Calculated results with some random noise added

* bulk hexagonal BN, nearest-neighbor pair of N replacing a B atom and Mg replacing a B atom: approximate HSE06 charge-neutral pair binding energy 2.05 eV
* hexagonal La2O3, nearest-neighbor pair of nitrogen substituting for oxygen and aluminum at a lanthanum site: approximate HSE06 (remark: the host may rearrange around N_O(+2)) binding energy (positive if they attract) (Al_La(0) + N_O(+2) → Al_La–N_O(+2)) 1 eV
* wurtzite GaN (P63mc), nearest-neighbour pair of the As-on-N substitution and Cd on the Ga sublattice: approximate HSE06 (remark: As_N–Cd_Ga can rearrange into a lower defect) complex binding energy, As_N(0) + Cd_Ga(0) → As_N–Cd_Ga(0) 0.96 eV
* InGaZnO4 (P2/m), interstitial H next to interstitial O, an ordered alloy: approximate HSE06 defect-pair binding energy for H_i(+1) + O_i(-2) → H_i–O_i(-1) 1.85 eV
* HfZrO4 (Pc), nearest-neighbor pair of Sc on the Hf site and Mg at a Hf site, an ordered alloy: approximate HSE06 binding energy when E_F lies at the conduction band's bottom -0.44 eV
* sapphire (Al2O3), lanthanum at an aluminum site paired with an Y_Al substitution: approximate HSE06 binding energy of the +2 complex 0.5 eV
* polar orthorhombic HfO2 (Pca21), Al_Hf-Mg_Hf pair: approximate HSE06 complex binding energy, Al_Hf(-1) + Mg_Hf(-2) → Al_Hf–Mg_Hf(-3) -0.23 eV
* CaF2 (Fm-3m), H interstitial next to an extra, interstitial H atom: approximate HSE06 fixed-charge binding energy (q = +2) -0.28 eV
* wurtzite ZnO, Na on Zn's site next to S on O's site: approximate HSE06 (remark: Na_Zn–S_O(+5) can rearrange into a lower defect; the host may rearrange around Na_Zn–S_O(+5); Na_Zn–S_O(+5) may not be converged; a level of Na_Zn may be missing; the host may rearrange around S_O(+2)) binding energy of the +5 complex 4.28 eV
* silicon, Ga on the Si sublattice as a nearest neighbour of a single Mn interstitial: approximate HSE06 pair binding energy for a Fermi level at the conduction band's bottom 0.57 eV
* α-quartz SiO2, C on Si's site next to N on O's site: approximate HSE06 (remark: C_Si–N_O(+2) has rearranged away from the named sites) energy lowering upon pairing, C_Si(+1) + N_O(+1) → C_Si–N_O(+2) 1.32 eV
* wurtzite AlN, nearest-neighbour pair of a single S atom replacing N and the Al vacancy: approximate HSE06 (remark: S_N–v_Al can rearrange into a lower defect; v_Al can rearrange into a lower defect) reaction energy gain for S_N(+1) + v_Al(0) → S_N–v_Al(+1) 2.39 eV
* zircon, ZrSiO4, La on Zr's site next to N on O's site: approximate HSE06 binding energy (positive if they attract) (La_Zr(-1) + N_O(0) → La_Zr–N_O(-1)) 0.09 eV
* monoclinic ZrO2, substitutional C on the O sublattice next to an Y_Zr substitution: approximate HSE06 (remark: the host may rearrange around C_O(+4)) binding energy of the pair in charge state +3 1.79 eV
* 4H-SiC (P63mc), Ga_Si substitutional defect directly beside the C vacancy: approximate HSE06 binding energy when E_F lies at the conduction band's bottom 0.21 eV
* zinc-blende GaSb (F-43m), complex of Be substituting for Ga and substitutional Be on the Ga site at nearest-neighbour separation: approximate HSE06 binding energy when E_F lies at the valence band's top -0.06 eV
* bixbyite In2O3, nearest-neighbor pair of a Si_In substitution and nitrogen in place of one oxygen atom: approximate HSE06 binding energy (positive if they attract) (between neutral defects) 1.55 eV
* anatase (TiO2), complex of a N_O substitution and substitutional N on the O sublattice: approximate HSE06 (remark: a level of N_O–N_O may be missing) binding energy (positive if they attract) (between neutral defects) 1.31 eV
* HfSiO4 (I41/amd), N on the O sublattice immediately neighbouring a single H interstitial: approximate HSE06 charge-neutral pair binding energy 5.59 eV
* monoclinic Ga2O3, vacancy left by a missing Ga atom paired with the Sn_Ga substitutional defect at nearest-neighbour distance: approximate HSE06 (remark: Sn_Ga–v_Ga can rearrange into a lower defect; v_Ga can rearrange into a lower defect) binding energy (positive if they attract) (between neutral defects) 3.53 eV
* sinoite (Si2N2O), B on the Si site paired with B replacing a Si atom: approximate HSE06 (remark: the host may rearrange around B_Si–B_Si(0)) binding energy (positive if they attract) (between neutral defects) 0.74 eV
* zinc-blende GaP, N at a P site next to an extra, interstitial H atom: approximate HSE06 binding energy (positive if they attract) (between neutral defects) 1.6 eV
* cubic Sc2O3 (Ia-3), N occupying one O site in the first coordination shell of Si on the Sc sublattice: approximate HSE06 energy lowering upon pairing, N_O(+4) + Si_Sc(+1) → N_O–Si_Sc(+5) 0.81 eV
* germanium, Ga_Ge-Sn_Ge complex: approximate HSE06 binding energy with pair and constituents neutral -0.01 eV
* rhombohedral LaAlO3, vacancy left by a missing La atom directly beside substitutional Sr on the La site: approximate HSE06 (remark: Sr_La–v_La(0) has rearranged away from the named sites; the host may rearrange around Sr_La–v_La(0)) binding energy of the 0 complex 0.89 eV
* zinc-blende GaAs (F-43m), vacant Ga site next to B substituting for Ga: approximate HSE06 (remark: B_Ga–v_Ga can rearrange into a lower defect; v_Ga can rearrange into a lower defect) energy gain upon B_Ga(0) + v_Ga(-3) → B_Ga–v_Ga(-3) 0.43 eV
* cubic diamond (C), V_C-V_C pair: approximate HSE06 binding energy with pair and constituents neutral 3.27 eV